At the ML-DFT-r2SCAN level, Ti2NbMn2 (space group Cmcm) shows a bulk modulus B of 170 GPa.

At the ML-r²SCAN+rVV10 with HSE06 band edges level, Li at the Zn position in K4ZnAs2 (space group R-3m) (remark: further charges may be stable) shows a transition level ε(0/-) measured from the VBM of 0.9 eV.